## Pa2O5 (space group C2/c)
ML-DFT (r2SCAN) results
single-crystal elastic constant C11: 239 GPa

## NiAlC2 (space group P4/nmm, no. 129)
ML-DFT (r2SCAN) results
single-crystal elastic constant C11: 300 GPa

## Ta2W2C3 (space group C2/m, no. 12)
ML-DFT (r2SCAN) results
single-crystal elastic constant C11: 482 GPa

## Pt3Cu6Y2La4 (space group P4/nmm, no. 129)
ML-DFT (r2SCAN) results
single-crystal elastic constant C11: 108 GPa

## BiAg2In5Se7S2 (space group Pmn2_1, no. 31)
ML-r²SCAN+rVV10 results
single-crystal elastic constant C11: 58 GPa

## SnZrHfO6 (space group P2_1/c, no. 14)
ML-r²SCAN+rVV10 results
single-crystal elastic constant C11: 311 GPa

## SnMn4Zr (space group F-43m, no. 216)
ML-DFT (r2SCAN) results
single-crystal elastic constant C11: 135 GPa

## LiRbCsSb (space group I-4, no. 82)
ML-r²SCAN+rVV10 results
single-crystal elastic constant C11: 21 GPa

## Cu2As3 (space group C2/m, no. 12)
ML-DFT (r2SCAN) results
single-crystal elastic constant C11: 118 GPa

## Pt4La3Si4 (space group I-43m, no. 217)
ML-DFT (r2SCAN) results
single-crystal elastic constant C11: 180 GPa

## Ge3Pt3CuZn2 (space group P-62m)
ML-DFT (r2SCAN) results
single-crystal elastic constant C11: 215 GPa

## Fe9V2Mn3B12 (space group R-3, no. 148)
ML-DFT (r2SCAN) results
single-crystal elastic constant C11: 458 GPa

## YRhIr2 (space group R-3m)
ML-DFT (r2SCAN) results
single-crystal elastic constant C11: 343 GPa

## Rh3Pt2Ga2Zr2 (space group I4_1/a, no. 88)
ML-DFT (r2SCAN) results
single-crystal elastic constant C11: 269 GPa

## Zn3CuPd4Sr2 (space group P2, no. 3)
ML-DFT (r2SCAN) results
single-crystal elastic constant C11: 121 GPa

## WIn4Sc6S16 (space group C2/m, no. 12)
ML-r²SCAN+rVV10 results
single-crystal elastic constant C11: 110 GPa

## Cu3Sb4Pd3Au6 (space group Pmmm, no. 47)
ML-DFT (r2SCAN) results
single-crystal elastic constant C11: 153 GPa

## Sn3Y5S (space group P6_3/mcm, no. 193)
ML-DFT (r2SCAN) results
single-crystal elastic constant C11: 151 GPa

## Al2Ir2Li2TiHf (space group P-4m2, no. 115)
ML-DFT (r2SCAN) results
single-crystal elastic constant C11: 277 GPa

## Cr3Ta4B10 (space group I-4m2, no. 119)
ML-DFT (r2SCAN) results
single-crystal elastic constant C11: 589 GPa

## In2Ag2Se3Te (space group C2, no. 5)
ML-r²SCAN+rVV10 results
single-crystal elastic constant C11: 66 GPa

## ZrCrO4 (space group P2/c, no. 13)
ML-r²SCAN+U results
single-crystal elastic constant C11: 332 GPa

## Dy2O2GeN2 (space group P-3m1, no. 164)
ML-DFT (r2SCAN) results
single-crystal elastic constant C11: 297 GPa

## Ag2Co2F7 (space group Fd-3m)
ML-r²SCAN+U results
single-crystal elastic constant C11: 144 GPa